Properties predicted by machine learning for materials that may not exist (not calculations)

| compound | space group | case | functional | remark | (0/-) level relative to the valence band maximum [eV] |
|---|---|---|---|---|---|
| PbI2O6 | #60 | N(O) defect | ML-r2SCAN with HSE06 band edges | further charges may be stable | 1.28 |
| Y2Sr2Se5 | #63 | V(Y) defect | ML-HSE06 | further charges may be stable | 0.65 |